Estimated by a model fitted to DFT

HfO₂ (Pca2₁, No. 29), P(O)-Y(Hf) by ML-estimated HSE → association energy for P(O)••••• + Y(Hf)′ → (P(O)–Y(Hf))•••• (isolated defects minus complex) 1.11 eV